Estimated by a model fitted to DFT

compound  functional  interface separation energy [J m-2]
I-4 Zr3Te(100)/Pm-3m Fe4N(100) stack  estimated r2SCAN+rVV10  3.3
P-3m1 Ag2F(01-11) on Cmce CoGe2(110)  estimated r2SCAN+rVV10  1.5
Pmmn Cu3Sn(001)/Pnma IrGe(011) stack  estimated r2SCAN+rVV10  2.3
P63/mcm Sc5Ge3(10-11)/F-43m NiMnSb(110) stack  estimated r2SCAN+rVV10  2.2